{"formula": "Cu2CdSiSe2S2", "sg": "C2, No. 5", "case": "vacant Cu site", "xc": "ML-hybrid DFT (HSE06)", "remark": "further charges may be stable", "transition level above valence band (0/-1) [eV]": 0.1}
{"formula": "NaAu(IO3)4", "sg": "P1, No. 1", "case": "H interstitial defect", "xc": "ML-hybrid DFT (HSE06)", "remark": "further charges may be stable", "transition level above valence band (0/-1) [eV]": 3.0}
{"formula": "La9Ga10AtPt2O32", "sg": "C2/c", "case": "Mg on Ga's site", "xc": "ML-r2SCAN with HSE06 band edges", "remark": "further charges may be stable", "transition level above valence band (0/-1) [eV]": 0.7}
{"formula": "Cd2SnSiP4", "sg": "I-4, No. 82", "case": "Y substitutional on Sn", "xc": "ML-r2SCAN with HSE06 band edges", "remark": "further charges may be stable", "transition level above valence band (0/-1) [eV]": 0.1}
{"formula": "TiSn3O8", "sg": "Immm, No. 71", "case": "C substitutional on O", "xc": "ML-r2SCAN with HSE06 band edges", "remark": "further charges may be stable", "transition level above valence band (0/-1) [eV]": 2.6}
{"formula": "CaGdDyS4", "sg": "P-1", "case": "Mg on Dy's site", "xc": "ML-r2SCAN with HSE06 band edges", "remark": "further charges may be stable; 4f levels left out", "transition level above valence band (0/-1) [eV]": 0.4}
{"formula": "Sr3Ca9N8", "sg": "R-3", "case": "N vacancy", "xc": "ML-DD-RSH-CAM", "remark": "further charges may be stable", "transition level above valence band (0/-1) [eV]": 2.7}
{"formula": "ZnAlSbTe", "sg": "R3m, No. 160", "case": "N substitutional on Te", "xc": "ML-r2SCAN+rVV10 with HSE06 band edges", "remark": "further charges may be stable", "transition level above valence band (0/-1) [eV]": 0.0}
{"formula": "MgCd4S5", "sg": "R3m, No. 160", "case": "Li substitutional on Mg", "xc": "ML-r2SCAN+rVV10 with HSE06 band edges", "remark": "further charges may be stable", "transition level above valence band (0/-1) [eV]": 0.3}
{"formula": "LiNbO3", "sg": "R-3, No. 148", "case": "I substitutional on O", "xc": "ML-hybrid DFT (HSE06)", "remark": "further charges may be stable", "transition level above valence band (0/-1) [eV]": 4.3}
{"formula": "HgIn4As4Se", "sg": "R3m, No. 160", "case": "Ag substitutional on Hg", "xc": "ML-hybrid DFT (HSE06)", "remark": "further charges may be stable", "transition level above valence band (0/-1) [eV]": 0.0}
{"formula": "Cu2MgGeSe3Te", "sg": "Cm, No. 8", "case": "vacant Mg site", "xc": "ML-r2SCAN with HSE06 band edges", "remark": "further charges may be stable", "transition level above valence band (0/-1) [eV]": 0.0}
{"formula": "BaV2O6", "sg": "C2/m, No. 12", "case": "Si substitutional on vanadium", "xc": "ML-hybrid DFT (HSE06)", "remark": "further charges may be stable", "transition level above valence band (0/-1) [eV]": 2.0}
{"formula": "Fe2ScSbS5", "sg": "P1, No. 1", "case": "Tc substitutional on Sb", "xc": "ML-r2SCAN+rVV10 with HSE06 band edges", "remark": "further charges may be stable", "transition level above valence band (0/-1) [eV]": 1.1}
{"formula": "Ag2BeSnS4", "sg": "I-4, No. 82", "case": "Li substitutional on Be", "xc": "ML-r2SCAN with HSE06 band edges", "remark": "further charges may be stable", "transition level above valence band (0/-1) [eV]": 0.2}
{"formula": "Ba2MgWN4", "sg": "Pmmn, No. 59", "case": "Li substitutional on Ba", "xc": "ML-hybrid DFT (HSE06)", "remark": "further charges may be stable", "transition level above valence band (0/-1) [eV]": 0.2}
{"formula": "BeCdSi2P4", "sg": "I-4, No. 82", "case": "C substitutional on P", "xc": "ML-r2SCAN with HSE06 band edges", "remark": "further charges may be stable", "transition level above valence band (0/-1) [eV]": 0.1}
{"formula": "InP", "sg": "F-43m", "case": "Ga on P's site", "xc": "ML-hybrid DFT (HSE06)", "remark": "further charges may be stable", "transition level above valence band (0/-1) [eV]": 0.8}
{"formula": "Ag2MgP2S6", "sg": "C2/c, No. 15", "case": "vacant Ag site", "xc": "ML-DD-RSH-CAM", "remark": "further charges may be stable", "transition level above valence band (0/-1) [eV]": 0.4}
{"formula": "LaScO3", "sg": "Pnma", "case": "Eu on Sc's site", "xc": "ML-r2SCAN with HSE06 band edges", "remark": "further charges may be stable", "transition level above valence band (0/-1) [eV]": 4.0}
{"formula": "Ba3SnSeS3", "sg": "R3m, No. 160", "case": "Ga substitutional on S", "xc": "ML-hybrid DFT (HSE06)", "remark": "further charges may be stable", "transition level above valence band (0/-1) [eV]": 1.1}
{"formula": "Sr5Si2N6", "sg": "C2/c, No. 15", "case": "Si antisite on the N site", "xc": "ML-hybrid DFT (HSE06)", "remark": "further charges may be stable", "transition level above valence band (0/-1) [eV]": 1.6}
{"formula": "AgZn2AlSe4", "sg": "I-42m", "case": "Zn on Al's site", "xc": "ML-r2SCAN with HSE06 band edges", "remark": "further charges may be stable", "transition level above valence band (0/-1) [eV]": 0.3}